Task: estimate the ML-DFT (r2SCAN) result for Ti2CoPdCu2Al2 (space group P-4m2).
Answer: bulk modulus 158 GPa

Q: What does ML-hybrid DFT (HSE06) give for MnNbSbO6 (space group Ima2)?
A: The electronic permittivity is 4.40.

Task: estimate the ML-r2SCAN+U result for the Fe2(SeO3)F2 (010) surface (space group #62) (from the bulk band edges).
Answer: ionization potential 5.69 eV

Task: estimate the ML-DFT (r2SCAN) result for NaSc(CO3)2 (space group R-3).
Answer: static dielectric constant 8.2

Q: What does ML-DFT (r2SCAN) give for VGe5 (space group #63)?
A: The formation energy is 0.06 eV/atom.

Q: What does ML-r2SCAN with HSE06 band edges give for YRh5 on InGaP2(001) (remark: this method failed a lab check)?
A: The electron barrier is 0.73 eV.

Q: What does ML-DFT (r2SCAN) give for the ScB2–Si(001) interface, with Y segregation?
A: The interface energy is 1.00 J/m².

Q: What does ML-HSE06 with spin–orbit coupling give for GaAsP (P content 31.25%)/AlGaP (Al content 93.75%) on a (001) In0.3125Ga0.6875P substrate (remark: this method failed a lab check)?
A: The electron barrier from the first layer into the second is -0.56 eV.

Q: What does ML-r2SCAN+rVV10 give for the interface between Li(110) and NiSi2(111) (remark: this method failed a lab check)?
A: The work of separation is 2.19 J/m².

Q: What does ML-DFT (r2SCAN) give for Sc2Ru3Si (space group #194)?
A: The plasma frequency is 3.27 eV.

Task: estimate the ML-r2SCAN+U result for Fr2KMo3F12 (space group #166).
Answer: hole mass 5.5 m_e

Q: What does ML-r2SCAN+rVV10 give for In2PI3Br2 (space group #5)?
A: The formation energy is -0.48 eV/atom.

Q: What does ML-DFT (r2SCAN) give for Cu3AsC4 (space group #215) (remark: without LO-TO splitting)?
A: The highest zone-center phonon is 1331 cm-1.

Task: estimate the ML-DFT (r2SCAN) result for the BaYCuO3 (010) surface (space group #14) (from the bulk band edges).
Answer: ionization potential 3.38 eV

Task: estimate the ML-DFT (r2SCAN) result for Ge2WO5 (space group #2).
Answer: bulk modulus 29.0 GPa

Task: estimate the ML-DFT (r2SCAN) result for K6BeZn2H12 (space group I4/mmm).
Answer: electron effective mass 0.73 m_e

Task: estimate the ML-DFT (r2SCAN) result for LuHfN2 (space group #227).
Answer: bulk modulus 238 GPa

Task: estimate the ML-r2SCAN+rVV10 result for ordered Sb2Se2.5S0.5 (space group #4).
Answer: estimated band gap 1.20 eV

Q: What does ML-r2SCAN+rVV10 give for glassy Hf0.74Al0.17Ta0.09O1.96 (remark: a learned potential made the glass)?
A: The formation energy is -3.59 eV/atom.

Task: estimate the ML-DFT (r2SCAN) result for the Cd2Ge3O8 (010) surface (space group #36).
Answer: surface energy 1.02 J/m2

Task: estimate the ML-r2SCAN with HSE06 band edges result for Si on Sb's site in Sc3Cu3Sb4 (space group I-43d) (remark: further charges may be stable).
Answer: transition level above valence band (+1/0) 0.11 eV

Task: estimate the ML-DFT (r2SCAN) result for BaGa2(P2O7)2 (space group #2).
Answer: hole mass 5.5 m_e

Task: estimate the ML-DFT (r2SCAN) result for P and O on each other's sites in P4O7 (space group P21/c) (charge: 0).
Answer: energy to exchange two nearby atoms 4.72 eV

Q: What does ML-r2SCAN on a learned potential's paths give for O vacancy hopping in Ta2O5 (space group #12) (ion charge: -2, path: the easiest)?
A: The migration barrier is 1.03 eV.